Output of a DFT surrogate for known or invented materials (not calculations)

* CuZn9Nb6Li2Sr9 (C2/m): ML-r2SCAN meta-GGA ω_p,min 1.10 eV
* Al3AgZr2 (P6_3/mmc): ML-r2SCAN meta-GGA (remark: probably metallic, and in good metals electrons carry most of the heat) minimum lattice contribution to the thermal conductivity 1.11 W m-1 K-1
* InAg3Ba2 (Cm): ML-r2SCAN meta-GGA opaque-surface solar absorptance α_sol 39.9 %
* AgTa2 (C2/m): ML-r2SCAN meta-GGA reflectance at 550 nm 55.8 %
* GaPdMg4 (C2/m): ML-r2SCAN meta-GGA plasmonic quality factor −ε_1/ε_2 at 633 nm 0.94
* C6H8BaN6O8 (P-1): ML-r²SCAN+rVV10 longitudinal sound velocity v_L 4.30 km/s
* Cr4CaSrO4 (I4_1/amd): ML-r2SCAN meta-GGA DOS at the Fermi level 0.185 per eV per atom
* Ga2Ir2AgY (P-3m1): ML-r2SCAN meta-GGA Poisson's ratio 0.342
* Si2GaC (R3m): ML-r2SCAN meta-GGA imaginary part of the dielectric constant due to interband transitions at 1.5 eV 7.0
* Rb2HgBr2Cl2 (I4/mmm): ML-r²SCAN+rVV10 shifted to the HSE06 gap Abbe number 18.5
* SrTe24Mo24Au3 (P4/mmm): ML-r2SCAN meta-GGA ρλ 90 ×10⁻¹⁶ Ω m²
* Fm-3m Ac(111) on R-3m GaGeTe(0001): ML-r²SCAN+rVV10 interface dipole (ID) -1.30 eV
* La12Zn7Al2 (Cmmm): ML-r2SCAN meta-GGA crystallographic density D_x 6.00 g/cm3
* WMnCu6Se8 (F-43m): ML-r²SCAN+rVV10 S-wave velocity V_S 1.86 km/s
* In6ZrC2SeO18 (P2_1): ML-r2SCAN meta-GGA phonon free energy at 1000 K -194 meV/atom
* BiAgTeSe (Cmm2): ML-r²SCAN+rVV10 predicted change in band gap per unit volumetric strain -0.62 eV
* C2PtO4 (P1): ML-r2SCAN meta-GGA longitudinal sound velocity v_L 3.50 km/s
* K3Rb3CePuCl14 (P-1): ML-r²SCAN+rVV10 shifted to the HSE06 gap predicted onset energy in excess of the band gap E_g 0.155 eV
* BaH4S3O12 (P-1): ML-r²SCAN+rVV10 energy offset between the first and second valence bands 0.015 eV
* In2Ga5F12 (C2/m): ML-r²SCAN shifted to the HSE06 gap refractive index in the long-wavelength limit 1.85
* Ga4AgTi5 (P4/mmm): ML-r2SCAN meta-GGA ρλ along the worst axis 44.8 ×10⁻¹⁶ Ω m²
* Ag6Cu3SbAs2S6 (P-6m2): ML-r2SCAN meta-GGA lowest-energy plasmon 14.6 eV
* Ca2La2SiAg2Sn (Pm): ML-r2SCAN meta-GGA imaginary part of the dielectric constant due to interband transitions at 0.5 eV 24.0
* NaMgVO4 (I-4): ML-r2SCAN meta-GGA longitudinal sound velocity v_L 5.08 km/s
* Ga2TiSbSe3S3 (P-6c2): ML-r2SCAN meta-GGA predicted minimum direct band gap 0.66 eV
* LaSc2Pd4Al (R-3m): ML-r2SCAN meta-GGA universal anisotropy index A^U 0.59
* InCdZr2 (P4/mmm): ML-r2SCAN meta-GGA crystallographic density D_x 7.82 g/cm3
* VAlMg30O32 (P4/mmm): ML-r²SCAN+U largest sphere-integrated spin magnetisation 2.23 μ_B
* Fe2PdBa2Si3Se12 (I4/mcm): ML-r2SCAN meta-GGA cohesive energy E_c 3.97 eV atom⁻¹
* U3Sr4RaO14 (Cmce): ML-r²SCAN shifted to the HSE06 gap + spin-orbit coupling refractive index along the c axis at 589 nm 1.98
* PtRuZn3Ca3O10 (P4/mmm): ML-r2SCAN meta-GGA maximum atomic magnetic moment μ_max 1.24 μ_B
* InRhCaSr (Amm2): ML-r2SCAN meta-GGA B/G 2.09